The numbers that follow are not calculations or measurements: all are machine-learned estimates of what the specified method would give. Some random noise has been added.

The short answer is that the ML-r2SCAN segregation energy for the Rh3Se8/Si(001) interface with P occupying one Si site (remark: an idealized interface) is -0.9 eV.
This section concerns the Ta(110)/HfO2(101) (tetragonal zirconia structure) stack with F at 1 monolayer coverage between the layers (remark: not checked against measurements), whose interfacial work of separation (both surfaces relaxed, impurity retained by the one that binds it more strongly) in ML-r2SCAN is 0.2 J/m².
If ML-r2SCAN is used for the amorphous Ta0.7La0.3O2.2/Si(001) heterointerface hosting C substituting for Si (remark: an idealized interface; a learned potential made the glass), the resulting segregation energy (energy change on moving the dopant from inside the semiconductor to its most stable interface site) is about -1.0 eV.
The table lists the ML-HSE06 capture energy (drop in energy on adding one neutral interstitial to the neutral cluster) for a cluster of three Ga substituted next to a vacancy in germanium with vanadium at an interstitial site attached as 2.1 eV.
For F on the S sublattice next to the S vacancy in ZnS, the pairing energy (isolated neutral defects minus neutral pair, positive if bound) at the ML-HSE06 level of theory is about 1.23 eV.
The ML-HSE06 prediction for the binding energy (cost of moving the two defects far apart, all species neutral) of Br occupying one Ge site paired with Sn on the Si sublattice at nearest-neighbour distance in SiGe (F-43m) is 0.9 eV.
Our ML-r2SCAN+rVV10 estimate of the relaxed work of separation (impurity left on the energetically preferred surface) for Rh(111) bonded to β-gallia-type Ga2O3(100) with 8.5e14 atoms/cm² of N in between (remark: this method failed a lab check: a work of adhesion's change between two substrates) is 0.6 J/m2.
